crystal  symmetry  case  functional  result
(001)-oriented Hf4GeBa5 surface  I4/m  -  an ML model of the study of adsorption in HSE06+D4 (starting from r2SCAN's structures)  energy of adsorption of hydrogen from D4-corrected HSE06 -0.76 eV
(100)-oriented MoGa26As27 surface  F-43m  -  an ML model of the study of adsorption in HSE06 (starting from r2SCAN's structures)  O adsorption energy (HSE06) 0.49 eV
(001)-oriented C9H6FeO8 surface  P-1  -  ML-RPBE  E_ads of COOH (RPBE) -0.09 eV
(110)-oriented YNi2Ir surface  Fm-3m  -  ML-RPBE  RPBE adsorption energy of C 1.30 eV
P6Ru5Rh5Au2  I212121  (110) surface  an ML model of the study of adsorption in HSE06 (starting from r2SCAN's structures)  adsorption energy E_ads of CO calculated with the HSE06 hybrid functional -2.00 eV
(010)-oriented NbAsO4 surface  Pnna  -  an ML model of the study of adsorption in HSE06+D4 (starting from r2SCAN's structures)  energy of adsorption of hydrogen from D4-corrected HSE06 0.53 eV
(111)-oriented HfSn3 surface  P4_2/mnm  -  ML-RPBE  RPBE adsorption energy of N -0.86 eV
(201)-oriented Ba2MnHfO6 surface  C2/m  -  ML-DFT-r2SCAN  ΔE_S* (r2SCAN) -0.55 eV
(001)-oriented PdTaZn5 surface  P4/mmm  -  ML-RPBE  E_ads of OH (RPBE) -0.33 eV
CuRhTeO6  P-31c  (10-10) surface  ML-RPBE  RPBE adsorption energy of N 1.86 eV
(10-12)-oriented KTmAgO2 surface  P3  -  ML-DFT-r2SCAN  ΔE_H* (r2SCAN) -0.43 eV
(0001)-oriented Sc7V6 surface  R-3m  -  an ML model of the study of adsorption in HSE06 (starting from r2SCAN's structures)  adsorption energy E_ads of CO calculated with the HSE06 hybrid functional -3.29 eV
(111)-oriented NdNi2In surface  Pmma  -  an ML model of the study of adsorption in HSE06+D4 (starting from r2SCAN's structures)  HSE06-D4 adsorption energy of H2O -0.80 eV
(010)-oriented arsenic trioxide surface  P2_1/c  -  ML-RPBE  E_ads of H2O (RPBE) -0.31 eV
(100)-oriented Nb10Sn3Tc3 surface  Fmm2  -  ML-DFT-r2SCAN  ΔE_S* (r2SCAN) -3.37 eV
(11-20)-oriented LaLuSc2Au4Se8 surface  P-3m1  -  an ML model of the study of adsorption in HSE06+D4 (starting from r2SCAN+rVV10's structures)  HSE06-D4 adsorption energy of CO -0.70 eV